Source of all values: a machine-learned model estimating the named method's output, not calculations or measurements. Some random noise has been added.

In ML-predicted HSE, the binding energy (isolated defects minus complex) for neutral pair from neutral constituents associated with Cd at a substitutional site next to Hf at a substitutional site in diamond cubic Si is 0.88 eV.
For reference, the ML-predicted HSE interstitial binding energy (relative to the existing neutral cluster and a distant neutral interstitial, positive if bound) for diamond cubic Si containing an interstitial Ni atom attached to a vacancy decorated with four Zn on adjacent substitutional sites is about 1.9 eV.
In ML-predicted HSE, the capture energy (drop in energy on adding one neutral interstitial to the neutral cluster) associated with the Al3V cluster in diamond-cubic germanium after capturing the Cl_i defect is about 4.4 eV.
Result for a tantalum atom occupying a germanium lattice site paired with an interstitial vanadium atom in zinc-blende Si₀.₅Ge₀.₅ (alloy in an ordered configuration), ML-predicted HSE level, pairing energy for neutral defects (energy released on pairing): about 1.4 eV.
Within ML-predicted HSE, the association energy for neutral pair from neutral constituents (positive if bound) for the vacancy–Al complex (v_Ge–Al_Ge) in zinc-blende SiGe (ordered alloy phase) comes to 1.25 eV.
Going by ML-predicted HSE, the association energy for neutral defects (energy released on pairing) for the (Se_Ge + Cd_Ge) complex in α-germanium should be about 2.2 eV.
For Nbᵢ-Zrᵢ in diamond-cubic Ge (Fd3̄m, No. 227), the complex binding energy for neutral pair from neutral constituents (positive = bound) at the ML-predicted HSE level of theory is about 2.1 eV.
ML-predicted HSE total complex binding energy (summed formation energies of the neutral constituents minus that of the neutral cluster) for the vacancy-dopant cluster Se2GaV in diamond-cubic Ge (Fd-3m): 4.83 eV.
Property: binding energy Eb for neutral pair from neutral constituents (> 0 is attractive); system: Hf on Ge's site next to interstitial N in diamond-cubic Ge (Fd-3m); ML-predicted HSE value: 2.24 eV.
At the ML-predicted HSE level, the pairing energy (neutral pair from neutral constituents, isolated defects minus complex) for a substitutional F impurity at the Ge site next to a substitutional Hf impurity at the Si site in zinc-blende SiGe (ordered alloy structure) is 2.84 eV.
The entry for an Al interstitial next to Si-site S in zinc-blende Si₀.₅Ge₀.₅ (ordered alloy) records the ML-predicted HSE association energy (> 0 is attractive) for neutral pair from neutral constituents as about 2.5 eV.
Density functional theory with ML-predicted HSE puts the binding energy of the added interstitial for interstitial Ag added to the Sb4V cluster in germanium (remark: all defects neutral) at 2.02 eV.
[ML-predicted HSE] The pair binding energy for neutral defects (> 0 is attractive) for the scandium interstitial neighboring a barium substitutional on germanium in zinc-blende Si<sub>0.5</sub>Ge<sub>0.5</sub> (F-43m, modeled as an ordered alloy) is about 3.20 eV.
The ML-predicted HSE functional places the pairing energy (> 0 is attractive) for neutral pair from neutral constituents for a Re-for-Ge substitution next to Sc at an interstitial site (Re$_{Ge}$–Sc$_{i}$) in zincblende Si$_{0.5}$Ge$_{0.5}$ (ordered alloy) at 2.05 eV.
ML-predicted HSE puts the attachment energy (one extra neutral interstitial joining a neutral cluster, positive if bound) for one Hf atom in an interstitial position held at the Mg4V complex in germanium at 1.83 eV.
For the defect in diamond-cubic Ge (Fd-3m) made by adding one Pt atom in an interstitial position to a single N2V defect, ML-predicted HSE gives the incremental binding energy (separate cluster and interstitial minus the combined complex, all neutral) as 2.9 eV.
